Calculated results with some random noise added

diamond-cubic Ge [Fd-3m], nearest-neighbour configuration of the N-on-Ge substitution and the B_Ge substitutional defect by approximate HSE06 → binding energy (positive if they attract) (B_Ge(-1) + N_Ge(+1) → B_Ge–N_Ge(0)) 0.01 eV
orthorhombic Si2N2O, first-neighbour pair formed by an empty O lattice site and a single C atom replacing N by approximate HSE06 → charge-conserving binding energy for C_N(-1) + v_O(-1) → C_N–v_O(-2) -0.48 eV
4H-SiC, S replacing a C atom paired with a vacant C site by approximate HSE06 → energy released by the reaction S_C(+2) + v_C(+1) → S_C–v_C(+3) -0.42 eV
rhombohedral LaAlO3, Ca in place of one La atom paired with an Al vacancy by approximate HSE06 (remark: the host may rearrange around Ca_La–v_Al(+1); a lower state of Ca_La–v_Al(+1) may be missing; the host may rearrange around v_Al(+2); a lower state of v_Al(+2) may be missing) → energy lowering upon pairing, Ca_La(-1) + v_Al(+2) → Ca_La–v_Al(+1) 1.58 eV
zinc-blende GaAs [F-43m], nearest-neighbor pair of a V_Ga vacancy and a carbon atom occupying an arsenic site by approximate HSE06 (remark: C_As–v_Ga(0) can rearrange into a lower defect; the host may rearrange around C_As–v_Ga(0); C_As–v_Ga can rearrange into a lower defect; v_Ga can rearrange into a lower defect) → binding energy with pair and constituents neutral 0.62 eV
crystalline InGaZnO4, with Ga and Zn ordered in rows, Sn in place of one In atom next to a vacant Ga site by approximate HSE06 (remark: Sn_In–v_Ga(+3) can rearrange into a lower defect; the host may rearrange around Sn_In–v_Ga(+3); the host may rearrange around v_Ga(0); v_Ga can rearrange into a lower defect) → fixed-charge binding energy for Sn_In(+1) + v_Ga(0) + 2 h⁺ → Sn_In–v_Ga(+3) 1.01 eV
wurtzite BeO, vacancy of Be next to a vacancy of O by approximate HSE06 → fixed-charge binding energy (q = +1) 2.51 eV
diamond cubic Si [Fd-3m], As_Si-Pt_Si complex by approximate HSE06 → energy released by the reaction As_Si(+1) + Pt_Si(-1) → As_Si–Pt_Si(0) 1.32 eV
rutile GeO2, F on O's site next to a vacancy of O by approximate HSE06 → binding energy with the Fermi level at mid-gap -0.52 eV
polar orthorhombic HfO2, La_Hf-Mg_Hf complex by approximate HSE06 (remark: the host may rearrange around La_Hf–Mg_Hf(+2); the host may rearrange around La_Hf(+1); the host may rearrange around Mg_Hf(+1)) → binding energy (positive if they attract) (La_Hf(+1) + Mg_Hf(+1) → La_Hf–Mg_Hf(+2)) 0.45 eV
α-quartz SiO2, C on Si's site next to interstitial Na by approximate HSE06 (remark: the host may rearrange around C_Si–Na_i(-2); some electrons of C_Si–Na_i(-2) may be the host's own; C_Si–Na_i can rearrange into a lower defect; the host may rearrange around Na_i(-1)) → binding energy (positive if they attract) (C_Si(0) + Na_i(-1) + e⁻ → C_Si–Na_i(-2)) 2.46 eV
ZnTe [F-43m], complex of a Cl_Te substitution and chlorine at a tellurium site by approximate HSE06 → binding energy of the pair in charge state +2 -0.18 eV
monoclinic ZrO2 [P21/c], oxygen interstitial beside an oxygen atom at an interstitial site by approximate HSE06 → complex binding energy for total charge -4 0.07 eV
HfZrO4 [Pc], Al_Zr substitutional defect and the F_O substitutional defect side by side, an ordered alloy by approximate HSE06 → stabilization energy of the pair in Al_Zr(-1) + F_O(-1) → Al_Zr–F_O(-2) -0.03 eV
alpha-GaN, substitutional As on the N sublattice beside As on the N site by approximate HSE06 → pair binding energy (As_N(0) + As_N(0) → As_N–As_N(0)) 0.13 eV
hexagonal BN, C_B-C_B complex by approximate HSE06 → binding energy for C_B(0) + C_B(+1) → C_B–C_B(+1) 0.15 eV
zinc-blende ZnS, Al-on-Zn substitution and a vacancy left by a missing S atom side by side by approximate HSE06 → binding energy, neutral complex from neutral partners 0.87 eV
theta-Al2O3, Mg occupying one Al site as a nearest neighbour of substitutional Hf on the Al site by approximate HSE06 → binding energy for Hf_Al(0) + Mg_Al(-1) → Hf_Al–Mg_Al(-1) -0.02 eV
β-Ga2O3, S on O's site next to Zr on Ga's site by approximate HSE06 → binding energy at E_F = mid-gap -0.57 eV
wurtzite AlN [P63mc], Ge on the Al site paired with a Hf_Al substitution by approximate HSE06 → fixed-charge binding energy for Ge_Al(-1) + Hf_Al(+1) → Ge_Al–Hf_Al(0) 1.07 eV
bixbyite In2O3, F_O-Mo_In pair by approximate HSE06 → binding energy for E_F pinned at mid-gap -1.24 eV
diamond, Mg replacing a C atom next to P substituting for C by approximate HSE06 → binding energy for E_F pinned at the valence band's top 0.43 eV
2H-WS2 [P63/mmc], complex of Nb in place of one W atom and a missing W atom by approximate HSE06 → binding energy (attraction positive) for Nb_W(-1) + v_W(0) → Nb_W–v_W(-1) 0.34 eV